Estimated by a model fitted to DFT

surrogate r2SCAN+rVV10 predicts that Pm-3m Ca3BiN(110) on P41212 SiO2(100) has a work of separation of 3.5 J/m².

surrogate r2SCAN+rVV10 predicts that fcc Cu(110) with a tetragonal Sn(110) overlayer has a work of separation of 2.27 J/m².

surrogate r2SCAN+rVV10 predicts that L12 NbRh₃(110) with a D03 LaMg₃(100) overlayer has a work of separation of 3.99 J/m².

surrogate r2SCAN+rVV10 gives P213 PdGa(110) on P213 RhSi(100) a work of separation of 2.69 J/m².

surrogate r2SCAN+rVV10 predicts that tetragonal Sr₂ZnN₂(001) with a NaCl-type ThGe(100) overlayer (remark: this method failed a lab check: work of separation) has a work of separation of 0.84 J/m².

surrogate r2SCAN+rVV10 predicts that trigonal CaMg₂Bi₂(101̄1) with a tetragonal FeNi(001) overlayer (remark: this method failed a lab check: work of separation) has a work of separation of 1.12 J/m².

surrogate r2SCAN+rVV10 gives monoclinic CuAl(112̄) with a rhombohedral Y₂C(101̄4) overlayer a work of separation of 2.43 J/m².

surrogate r2SCAN+rVV10 gives cubic BaSnO₃(110) with a monoclinic TiO(201) overlayer (remark: this method failed a lab check: work of separation) a work of separation of 3.32 J/m².

surrogate r2SCAN+rVV10 gives Fm-3m Al(111) on I41md TaP(001) a work of separation of 4.08 J/m².

surrogate r2SCAN+rVV10 gives cementite-type Cr₃C(001) with a cubic HfC(100) overlayer a work of separation of 4.03 J/m².

surrogate r2SCAN+rVV10 predicts that tetragonal CoGa₃(100) with an orthorhombic ZrPtGe(001) overlayer has a work of separation of 2.78 J/m².

surrogate r2SCAN+rVV10 gives cubic Mo₃Si(111) with a FeB-type ZrGe(001) overlayer a work of separation of 3.53 J/m².

surrogate r2SCAN+rVV10 predicts that hexagonal MgTe(101̄0) with a monoclinic NbSb₂(101̄) overlayer (remark: this method failed a lab check: work of separation) has a work of separation of 0.52 J/m².

surrogate r2SCAN+rVV10 gives Pt(001)/MgB-terminated MgB₂(101̄4) (remark: this method has passed no lab check, and failed one on pairs that react) a work of separation of 4.19 J/m².

surrogate r2SCAN+rVV10 predicts that orthorhombic Ag₂SeO₄(011) with an orthorhombic SrSnO₃(001) overlayer has a work of separation of 1.34 J/m².

surrogate r2SCAN+rVV10 gives Pd(001) on NbC(110) (rock salt structure) (remark: this method has passed no lab check, and failed one on pairs that react) a work of separation of 4.11 J/m².

surrogate r2SCAN+rVV10 gives tetragonal Ta₂Si(211) with a hexagonal V₂AlC(0001) overlayer a work of separation of 5.17 J/m².

surrogate r2SCAN+rVV10 predicts that C15 NdPt₂(110) with a cubic TiRu(110) overlayer has a work of separation of 3.88 J/m².

surrogate r2SCAN+rVV10 gives tetragonal Mo₃B₂(110) with a B2 VTc(100) overlayer a work of separation of 6.38 J/m².

surrogate r2SCAN+rVV10 predicts that C2/m Hf2Te(001) on P63/mmc MnAs(10-10) has a work of separation of 1.06 J/m².

surrogate r2SCAN+rVV10 gives R-3m As(0001) on Pnma IrSi(010) a work of separation of 1.5 J/m².

surrogate r2SCAN+rVV10 predicts that CoAl(110)/Zr-terminated SrZrO₃(010) (remark: this method failed a lab check: a work of adhesion's change between two substrates) has a work of separation of 1.32 J/m².

surrogate r2SCAN+rVV10 gives orthorhombic NiGe(001) with a hexagonal NbN(101̄1) overlayer a work of separation of 2.98 J/m².

surrogate r2SCAN+rVV10 predicts that tetragonal TiAl₃(101) with a monoclinic CuAl(112̄) overlayer has a work of separation of 3.08 J/m².